Calculated results with some random noise added

[approximate HSE06] w-AlN, nearest-neighbour configuration of Ca on the Al sublattice and Mg substituting for Al: +1/0 thermodynamic level (from VBM) = 0.42 eV
[approximate HSE06] α-quartz SiO2, single F interstitial in the first coordination shell of C at a site normally held by O (remark: C_O–F_i can rearrange into a lower defect): (+1/0) level measured from the valence band maximum = 2.78 eV
[approximate HSE06] wurtzite GaN, As on N's site next to S on N's site: thermodynamic charge transition level (+2/+1) from the valence band = -0.17 eV
[approximate HSE06] monoclinic HfO2 (space group P21/c), Ca on Hf's site next to La on Hf's site (remark: the host may rearrange around Ca_Hf–La_Hf(0); the host may rearrange around Ca_Hf–La_Hf(-1)): ε(0/-1) referenced to the valence band edge = 0.54 eV